{"compound": "β-Al₁.₂₅In₀.₅Ga₀.₂₅O₃/β-AlₓIn₁₋ₓGaO₃ (x = 0.75), pseudomorphic on β-Al₀.₇₅Ga₁.₂₅O₃(010)", "method": "an ML model of a dielectric-dependent hybrid + spin-orbit coupling", "remark": "this method failed a lab check", "ΔEv (first layer relative to the second layer) [eV]": -0.14}
{"compound": "BaSnO₃/LaₓBi₁₋ₓScO₃ (x = 0.5), pseudomorphic on PbSn₀.₅Ti₀.₅O₃(001)", "method": "an ML model of a dielectric-dependent hybrid + spin-orbit coupling", "remark": "this method failed a lab check", "ΔEv (first layer relative to the second layer) [eV]": -1.55}
{"compound": "KTaO₃/NaNbₓSb₁₋ₓO₃ (x = 0.75), pseudomorphic on KTa₀.₅Sb₀.₅O₃(001)", "method": "an ML model of a dielectric-dependent hybrid + spin-orbit coupling", "remark": "this method failed a lab check", "ΔEv (first layer relative to the second layer) [eV]": -0.01}
{"compound": "SrₓPb₁₋ₓHfO₃ (x = 0.5)/KₓAg₁₋ₓTaO₃ (x = 0.5), pseudomorphic on K₀.₅Ag₀.₅TaO₃(001)", "method": "an ML model of a dielectric-dependent hybrid + spin-orbit coupling", "remark": "this method failed a lab check", "ΔEv (first layer relative to the second layer) [eV]": 0.73}
{"compound": "SrZrO₃/PbHfₓTi₁₋ₓO₃ (x = 0.75), pseudomorphic on BiYO₃(001)", "method": "an ML model of a dielectric-dependent hybrid + spin-orbit coupling", "remark": "this method failed a lab check", "ΔEv (first layer relative to the second layer) [eV]": -1.20}
{"compound": "YScO₃/LaAlₓY₁₋ₓO₃ (x = 0.5), pseudomorphic on YInO₃(001)", "method": "an ML model of a dielectric-dependent hybrid + spin-orbit coupling", "remark": "this method failed a lab check", "ΔEv (first layer relative to the second layer) [eV]": 0.07}
{"compound": "SrₓCa₁₋ₓZrO₃ (x = 0.5)/YScO₃, pseudomorphic on LaAl₀.₅Y₀.₅O₃(001)", "method": "an ML model of a dielectric-dependent hybrid + spin-orbit coupling", "remark": "this method failed a lab check", "ΔEv (first layer relative to the second layer) [eV]": -0.61}
{"compound": "β-AlInₓGa₁₋ₓO₃ (x = 0.25)/β-AlGaO₃, pseudomorphic on β-Al₁.₂₅Ga₀.₇₅O₃(010)", "method": "an ML model of a dielectric-dependent hybrid + spin-orbit coupling", "remark": "this method failed a lab check", "ΔEv (first layer relative to the second layer) [eV]": -0.03}